Machine-learning estimates, not calculations

estimated r2SCAN+rVV10 gives a SrGa2Te4(010)/Rb2PtCl6(111) junction a work of separation W_sep of 0.4 J m⁻². estimated r2SCAN+rVV10 predicts that a HfSi(110)/Sc2C(01-11) junction has a work of separation W_sep of 2.5 J m⁻². estimated r2SCAN+rVV10 gives a Na(110)/KBrO3(11-20) junction (remark: this method failed a lab check: work of separation) a work of separation W_sep of 0.9 J m⁻². estimated r2SCAN+rVV10 gives a Pd(111)/HgIn(10-14) junction a work of separation W_sep of 2.8 J m⁻². estimated r2SCAN+rVV10 gives an Ag(100)/Sr(10-10) junction a work of separation W_sep of 1.5 J m⁻². estimated r2SCAN+rVV10 gives a Ru5Si3(110)/ThNi2(10-10) junction a work of separation W_sep of 4.9 J m⁻². estimated r2SCAN+rVV10 predicts that a ZrNi3(10-10)/IrO2(100) junction has a work of separation W_sep of 4.6 J m⁻². estimated r2SCAN+rVV10 predicts that a Cu(100)/TaO2(110) junction has a work of separation W_sep of 1.5 J m⁻². estimated r2SCAN+rVV10 gives a Mo5Si3(100)/NiSi(001) junction a work of separation W_sep of 4.2 J m⁻². estimated r2SCAN+rVV10 predicts that P6/mmm ThNi2(0001) on Pm-3m HoRh(111) has a work of separation W_sep of 4 J m⁻². estimated r2SCAN+rVV10 gives a VB(010)/MgF2(110) junction (remark: this method failed a lab check: work of separation) a work of separation W_sep of 1 J m⁻². estimated r2SCAN+rVV10 gives Al(111) on TeO2(101) (paratellurite structure) (remark: this method failed a lab check: a work of adhesion's change between two substrates) a work of separation W_sep of 2.5 J m⁻². estimated r2SCAN+rVV10 predicts that P6/mmm VB2(10-11) on R-3m PtCoO2(11-20) has a work of separation W_sep of 2.5 J m⁻². estimated r2SCAN+rVV10 predicts that an Au(111)/CaSe(100) junction (remark: this method failed a lab check: work of separation) has a work of separation W_sep of 0.8 J m⁻². estimated r2SCAN+rVV10 gives a monoclinic Al2O3(100)/YNiBi(100) junction a work of separation W_sep of 0.7 J m⁻². estimated r2SCAN+rVV10 predicts that a Pt2Si(101)/hexagonal CdSe(11-20) junction (remark: this method failed a lab check: work of separation) has a work of separation W_sep of 1.2 J m⁻². estimated r2SCAN+rVV10 predicts that a Ni3C(11-23)/Fe2B(001) junction has a work of separation W_sep of 4.6 J m⁻². estimated r2SCAN+rVV10 predicts that an Ir(110)/bcc W(111) junction has a work of separation W_sep of 6.9 J m⁻². estimated r2SCAN+rVV10 gives a PtTe(0001)/SrO(100) junction (remark: this method failed a lab check: work of separation) a work of separation W_sep of 0.6 J m⁻². estimated r2SCAN+rVV10 predicts that Fd-3m C(111) on Fm-3m Cs2TeBr6(111) has a work of separation W_sep of 0.2 J m⁻². estimated r2SCAN+rVV10 gives a Lu2O3(110)/SrZrN2(10-14) junction a work of separation W_sep of 1.7 J m⁻². estimated r2SCAN+rVV10 predicts that a Zn(0001) coating on scheelite-structured PbWO4(001) (remark: this method failed a lab check: a work of adhesion's change between two substrates) has a work of separation W_sep of 0.4 J m⁻². estimated r2SCAN+rVV10 predicts that a Mo2C(101)/Ir4Si5(001) junction has a work of separation W_sep of 4.5 J m⁻². estimated r2SCAN+rVV10 gives a BaNb7O9(001)/TiC(100) junction a work of separation W_sep of 2.6 J m⁻².